# Neural-network predictions for real and hypothetical materials

Li2B3ON3 [No. 123] was studied in ML-DFT-r2SCAN, where its electronic permittivity by r2SCAN equals 3.8. Within ML-DFT-HSE06, TiNiLa2O6 [No. 11] is found to have an electronic permittivity of 4.9. EuO3Cs3 [No. 176] was studied in ML-DFT-HSE06, where its electronic permittivity equals 3.3. Within ML-DFT-HSE06, AlCoTeO6 [No. 102] is found to have an electronic permittivity of 4.5. Within ML-DFT-HSE06, LuAlPtO5 [No. 58] is found to have an electronic permittivity of 4.5. Mg3RaSb2O [No. 107] was studied in ML-DFT-HSE06, where its electronic permittivity equals 8. Li6La2Zn3As6 [P63/mmc] was studied in ML-r²SCANh, where its electronic permittivity equals 10. HfCa2O4 [No. 12] was studied in ML-DFT-r2SCAN, where its electronic permittivity by r2SCAN equals 3.5. Within ML-DFT-HSE06, Sr4NaSi4N8F [No. 86] is found to have an electronic permittivity of 4.0. Ti3Ba2O8 [No. 12] was studied in ML-DFT-HSE06, where its electronic permittivity equals 4.1. Within ML-DFT-r2SCAN, potassium molybdate [No. 227] is found to have an electronic permittivity by r2SCAN of 2.7. Within ML-DFT-HSE06, NaLaS2 [I41/amd] is found to have an electronic permittivity of 4.7. NaCuBeSiTe4 [I-4] was studied in ML-DFT-r2SCAN, where its electronic permittivity by r2SCAN equals 7.9. W2SrO7 [No. 1] was studied in ML-DFT-r2SCAN, where its electronic permittivity by r2SCAN equals 4.6. Within ML-DFT-r2SCAN, YLiGeO4 [No. 62] is found to have an electronic permittivity of 3.2. Ga3Al8B9O30 [No. 20] was studied in ML-DFT-r2SCAN, where its electronic permittivity by r2SCAN equals 3.0. Within ML-DFT-r2SCAN, BiLaO2I2 [No. 51] is found to have an electronic permittivity by r2SCAN of 5.4. Within ML-DFT-r2SCAN, ordered Li3SbTe1.5Se1.5 [No. 50] is found to have an electronic permittivity by r2SCAN of 7.4. MgBe2Si2O7 [No. 113] was studied in ML-DFT-HSE06, where its electronic permittivity equals 2.6. V2NbSbO10 [No. 15] was studied in ML-DFT-r2SCAN, where its electronic permittivity by r2SCAN equals 4.4. Within ML-DFT-r2SCAN, Sc2Si2Se7 [No. 5] is found to have an electronic permittivity by r2SCAN of 6.9. W2TlNaO8 [No. 166] was studied in ML-DFT-r2SCAN, where its electronic permittivity by r2SCAN equals 3.9. CdCs4F6 [No. 167] was studied in ML-DFT-HSE06, where its electronic permittivity equals 2.3. Al2CuLiS4 [No. 4] was studied in ML-DFT-r2SCAN, where its electronic permittivity by r2SCAN equals 4.9.